Note: every value here is a machine-learned estimate of the named method's result; none was calculated or measured. Some random noise has been added.

Our ML-hybrid DFT (HSE06) estimate of the association energy for neutral defects (> 0 is attractive) for the Fe_i–Ru_i center in Ge is about 1.5 eV.
With the ML-hybrid DFT (HSE06) functional, the binding energy (positive if they attract) (between neutral defects) for a vacancy of Zr next to Na on Zr's site in HfZrO4 (Pc, an ordered alloy) works out to about 0.4 eV.
This section concerns the Pt3Sn(111)/rock salt-type TiC(001) interface with H impurities at 9.3e14 cm⁻² (remark: this method has passed no lab check, and failed one on pairs that react), whose relaxed work of separation (impurity left on the energetically preferred surface) in ML-r²SCAN+rVV10 is 1.56 J m⁻².
Next is Pd(111) on BaO-ended cubic perovskite-type BaSnO3(001) with 7.9 atoms of S per square nanometre between them (remark: this method failed a lab check: a work of adhesion's change between two substrates), where ML-r²SCAN+rVV10 puts the work of separation at about 0.83 J m⁻².
For the complex formed by an interstitial Pd atom and Ba replacing Zr (Pdᵢ–Ba_{Zr}) in monoclinic zirconium oxide (No. 14), the binding energy of the complex (energy released on pairing) for neutral pair from neutral constituents at the ML-hybrid DFT (HSE06) level of theory is about 5.0 eV.
We report the ML-hybrid DFT (HSE06) binding energy of the complex for neutral defects (energy released on pairing) for Ni on Ge's site next to W on Si's site in zinc-blende SiGe (F-43m, an ordered alloy) as 1.10 eV.
Property: work of separation (relaxed separated slabs minus the joined interface, per unit area, with the impurity on its preferred side); system: the Ag(001)/rutile-type MgF2(110) stack with a sheet density of 4.0e14 C atoms per cm² between the layers (remark: not checked against measurements); ML-DFT (r2SCAN) value: 0.05 J m⁻².
For Bi(0001)/Ga2O3(100) (β-gallia type) with 9.5 H atoms per square nanometre between film and substrate (remark: this method failed a lab check: a work of adhesion's change between two substrates), ML-r²SCAN+rVV10 gives the film-substrate work of separation (including relaxation, with the impurity remaining on the surface where it is more stable) as about 0.41 J m⁻².
Checked the ML-hybrid DFT (HSE06) association energy for neutral pair from neutral constituents (energy cost of separating the pair) for a defect pair of a substitutional silver impurity at the germanium site and a substitutional gold impurity at the silicon site (AgGe–AuSi) in zinc-blende SiGe (F-43m, No. 216, alloy in an ordered configuration) and got about 1.07 eV.
Question: For a V_Be-Li_i pair in bromellite (BeO), what is the pair binding energy (isolated defects minus complex) for neutral defects in ML-hybrid DFT (HSE06)? Answer: 9.2 eV.
Q: What is the ML-hybrid DFT (HSE06) binding energy of the complex for neutral defects (positive = bound) for the oxygen-arsenic pair (O_i–As_O) in monoclinic zirconium(IV) oxide? A: 3.2 eV.
What does ML-r²SCAN+rVV10 give for the relaxed work of separation (cost per unit area of detaching the film, with the impurity on the more favourable face) of W(110) on rock salt-type MgO(110) with H impurities at 7.4e14 cm⁻² trapped beneath the film (remark: this method failed a lab check: a work of adhesion's change between two substrates)? 1.5 J m⁻².
For a Be–P defect pair (BeGe–PSi) in zinc-blende SiGe (F-43m, No. 216, alloy with ordered site occupancy), the ML-hybrid DFT (HSE06) Eb for neutral pair from neutral constituents (positive if bound) is about 2.0 eV.
ML-DFT (r2SCAN) | the Ni interstitial at the interface that Si(001) forms with amorphous AlO1.29N0.14 (remark: an idealized interface; a learned potential made the glass) | interfacial dopant segregation energy | 0.0 eV
This section concerns a vacancy with two Zn on neighbouring lattice sites in diamond cubic silicon with the Fe interstitial attached, whose neutral-interstitial binding energy in ML-hybrid DFT (HSE06) is 2.5 eV.
